Surrogate-model predictions

Compound	Method	Remark	Work of interfacial separation [J m-2]
film of hexagonal Ru7B3(0001) on bcc molybdenum(111)	ML-r²SCAN+rVV10	-	5.66
P-3m1 HfTe2(0001) on F-43m BeTe(111)A	ML-r²SCAN+rVV10	this method failed a lab check: work of separation	0.45